Estimates, from a fitted model

Table. ML-estimated bandgap [electron volts].
Ca5Ge2As6: 0.85
Cr1.95Mo0.05IO5: 2.03
LuH2IO2: 4.45
YbRh3S6: 0.69
GdCoO3: 1.27
InHg4As4.66Br1.34: 1.20
tetragonal cobalt tin oxide (Co0.3Sn0.7O2) (space group P42/mnm): 1.94
Sb2Se2.85Te0.15: 1.02
neodymium lanthanum telluride (Nd2.4La0.6Te4): 0.72
KInTe3O8: 3.97
V1.9Co0.1NiAs2O10: 1.94
Rb2P2PdSe6: 1.68
Rb2PdSe8: 1.49
Li2Ga2Ge4WS14: 2.61
Cs2In0.8Tl0.2AgCl6: 3.01
RhLa0.2Tb1.8Se4Cl: 1.12